CaCr2Mn6 [Immm] by ML-r²SCAN -> Debye sound velocity vD 3.21 km s⁻¹
K₂Al₃TeBr₁₂Cl₃ [Fm3̄m] by ML-r²SCAN+rVV10 -> Debye sound velocity vD 1.54 km s⁻¹
Sc₂ZrCu₄Sb₄ [Immm] by ML-r²SCAN -> Debye sound velocity vD 2.78 km s⁻¹
K₂W₂O₇ [P2₁/c] by ML-r²SCAN -> Debye sound velocity vD 2.74 km s⁻¹
TiClPtCu [I4̄m2] by ML-r²SCAN -> Debye sound velocity vD 1.92 km s⁻¹
CaMg₂Ga₆ [Immm] by ML-r²SCAN -> Debye sound velocity vD 3.08 km s⁻¹
LaTa₁₅B₃Ru₉Au [I4mm] by ML-r²SCAN -> Debye sound velocity vD 2.87 km s⁻¹
LiTiW3Si8N16 [R3m] by ML-r²SCAN -> Debye sound velocity vD 3.83 km s⁻¹
V₆GaRe₄W₅ [P4̄3m] by ML-r²SCAN -> Debye sound velocity vD 3.19 km s⁻¹
CaIn₃GaBiSb₅ [P4̄3m] by ML-r²SCAN -> Debye sound velocity vD 1.68 km s⁻¹
Pd₇Cu₄Sn [P3̄m1] by ML-r²SCAN -> Debye sound velocity vD 2.39 km s⁻¹
La₂InSi₂ [P4/mbm] by ML-r²SCAN -> Debye sound velocity vD 2.87 km s⁻¹
HfSr₂Ni [Cmcm] by ML-r²SCAN -> Debye sound velocity vD 1.83 km s⁻¹
ZrNiTeO₆ [P3̄1c] by ML-r²SCAN+U -> Debye sound velocity vD 4.09 km s⁻¹
Ti2RuIr [P4/mmm] by ML-r²SCAN -> Debye sound velocity vD 3.31 km s⁻¹
TaSc2RhN [P4/mmm] by ML-r²SCAN -> Debye sound velocity vD 3.54 km s⁻¹
Au₃Ca [Pmmn] by ML-r²SCAN -> Debye sound velocity vD 1.41 km s⁻¹
Ca8Gd15MnO32 [C2/m] by ML-r²SCAN -> Debye sound velocity vD 3.04 km s⁻¹
Ga₆Si₂IrAu₂₄ [C2/m] by ML-r²SCAN -> Debye sound velocity vD 1.28 km s⁻¹
CaRbNiF₆ [Cmcm] by ML-r²SCAN+U -> Debye sound velocity vD 2.83 km s⁻¹
VRhIr2 [Ama2] by ML-r²SCAN -> Debye sound velocity vD 3.71 km s⁻¹
LiVIn₂O₆ [C2/c] by ML-r²SCAN+U -> Debye sound velocity vD 3.03 km s⁻¹
CrRuRh₂ [Pmm2] by ML-r²SCAN -> Debye sound velocity vD 3.91 km s⁻¹
Ca₂InBi [P2₁/m] by ML-r²SCAN -> Debye sound velocity vD 2.31 km s⁻¹